Calculated results with some random noise added

β-Si3N4, P occupying one Si site and Hf at a site normally held by Si side by side
functional: approximate HSE06
thermodynamic -1/-3 level above the valence band: 4.54 eV

tetragonal SrTiO3 (space group I4/mcm), La_Sr-Na_Sr pair
functional: approximate HSE06
remark: sensitive to the host's soft mode; the perfect host can distort, which the reference lacks
binding energy (positive if they attract) (Fermi level at the conduction band's bottom): -0.36 eV

theta-Al2O3, single Si atom replacing Al paired with Si on the Al sublattice at nearest-neighbour distance
functional: approximate HSE06
position of the 0/-2 level above the VBM: 5.79 eV

GaP (space group F-43m), diffusing Sb interstitials [-1], zinc-blende
functional: approximate r2SCAN
migration enthalpy (in all three dimensions): 2.17 eV

silicon, Sn_Si-Fe_i complex
functional: approximate HSE06
energy gain upon Sn_Si(0) + Fe_i(0) → Sn_Si–Fe_i(0): -0.14 eV

diamond (C), complex of Mg at a C site and Sn at a C site
functional: approximate HSE06
neutral-state association energy: 6 eV

SiGe, ordered as zinc blende (the real alloy is random), C-on-Si substitution next to a vacancy left by a missing Si atom
functional: approximate HSE06
remark: C_Si–v_Si(0) can rearrange into a lower defect; C_Si–v_Si can rearrange into a lower defect
location of ε(+1/0) above the valence band edge: 0.17 eV

alpha-quartz GeO2 (space group P3121), Si_Ge-Si_Ge pair
functional: approximate HSE06
charge-neutral pair binding energy: 0.08 eV

anatase TiO2 (space group I41/amd), Mg_Ti-Y_Ti pair
functional: approximate HSE06
remark: the host may rearrange around Mg_Ti–Y_Ti(0)
binding energy (positive if they attract) (Mg_Ti(0) + Y_Ti(0) → Mg_Ti–Y_Ti(0)): 0.82 eV

cubic Y2O3 (space group Ia-3), F_O-O_i pair
functional: approximate HSE06
remark: the host may rearrange around F_O–O_i(+2); the host may rearrange around F_O–O_i(+1)
+2/+1 thermodynamic level below the CBM: 5.08 eV

cubic AlAs, extra H atom between lattice sites directly beside O substituting for As
functional: approximate HSE06
location of ε(+2/0) above the valence band edge: 0.55 eV

bixbyite In2O3 (space group Ia-3), Ti_In substitutional defect next to a single N atom replacing O
functional: approximate HSE06
remark: N_O–Ti_In(+5) may not be converged
transition level above valence band (+5/+3): 0 eV

monoclinic HfO2, La-on-Hf substitution as a nearest neighbour of the C_O substitutional defect
functional: approximate HSE06
E_C − ε(0/-1): 1.84 eV

α-BeO, nearest-neighbor pair of an O vacancy and a vacancy on the O site
functional: approximate HSE06
-1/-2 thermodynamic level (from VBM): 7.83 eV

4H-SiC, nearest-neighbor pair of the C vacancy and As at a Si site
functional: approximate HSE06
thermodynamic charge transition level (+3/+2) from the valence band: 0.41 eV

wurtzite GaN, Ge on Ga's site next to O on N's site
functional: approximate HSE06
complex binding energy for total charge 0: 0.45 eV

ZnS (space group F-43m), -2 state of vacancy-mediated Cu_Zn (V_Zn partner), zinc-blende, unpaired electrons: 1
functional: approximate r2SCAN
hopping barrier for long-range diffusion (in all three dimensions): 1.41 eV

ZrO2 (space group P21/c), vacancy-mediated Cl_O (V_O partner) with charge +1, monoclinic
functional: approximate HSE06
remark: At the highest saddle the closed shell isn't the lowest electronic state
kinetic barrier to long-range diffusion (within the (1 0 0) plane): 2.62 eV

alpha-quartz SiO2 (space group P3221), F_O substitution next to Hf replacing a Si atom
functional: approximate HSE06
pair binding energy at total charge +1: 1.15 eV

w-AlN, empty Al lattice site as a nearest neighbour of Be occupying one Al site
functional: approximate HSE06
remark: Be_Al–v_Al(-4) may not be converged; Be_Al–v_Al can rearrange into a lower defect; v_Al can rearrange into a lower defect
binding energy (Fermi level at the conduction band's bottom): -1.12 eV

zinc-blende InP, Zn on In's site next to interstitial H
functional: approximate HSE06
association energy for Zn_In(-1) + H_i(+1) → Zn_In–H_i(0): 0.57 eV

h-BN, N on B's site next to N on B's site
functional: approximate HSE06
energy released by the reaction N_B(0) + N_B(+1) → N_B–N_B(+1): 0 eV

rutile SnO2, Ga_Sn-Zn_Sn complex
functional: approximate HSE06
remark: the host may rearrange around Ga_Sn–Zn_Sn(0); the host may rearrange around Ga_Sn–Zn_Sn(-1)
transition level for 0/-1 relative to the VBM: 1.46 eV

ZrSiO4 (space group I41/amd), vacancy of O next to a vacancy of O
functional: approximate HSE06
complex binding energy for total charge +4: 0.96 eV

InGaZnO4 (space group P2/m), nearest-neighbor pair of an Al_Zn substitution and Al substituting for Ga, an ordered alloy
functional: approximate HSE06
pair binding energy at total charge +1: -0.04 eV

molybdenite (MoS2) (space group P63/mmc), nearest-neighbour pair of the C-on-S substitution and the F-on-S substitution
functional: approximate HSE06
-1/-2 ionization level above the VBM: 1.32 eV

fluorite CaF2, Na on Ca's site next to a vacancy of Ca
functional: approximate HSE06
remark: the host may rearrange around Na_Ca–v_Ca(0); the host may rearrange around Na_Ca–v_Ca(-1)
0/-1 thermodynamic level (from VBM): 1.79 eV

zinc-blende GaAs, vacant arsenic site beside indium on the gallium site
functional: approximate HSE06
energy of the +1/-1 transition below the conduction band bottom: 0.76 eV

cuprite (Cu2O), nearest-neighbor pair of a Cu vacancy and N substituting for O
functional: approximate HSE06
ε(0/-1) above the valence band maximum: 0.7 eV

wurtzite ZnO, vacancy on the O site beside Ag at a Zn site
functional: approximate HSE06
binding energy (Fermi level at mid-gap): 1.92 eV

rhombohedral perovskite LaAlO3, Ca on La's site next to Mg on Al's site
functional: approximate HSE06
remark: the host may rearrange around Ca_La–Mg_Al(+1)
charge-conserving binding energy for Ca_La(0) + Mg_Al(+1) → Ca_La–Mg_Al(+1): 0.77 eV

HfZrO4 (space group Pc), nearest-neighbor pair of Y at a Hf site and W in place of one Hf atom, an ordered alloy
functional: approximate HSE06
ε(+1/0) − E_V: 3.34 eV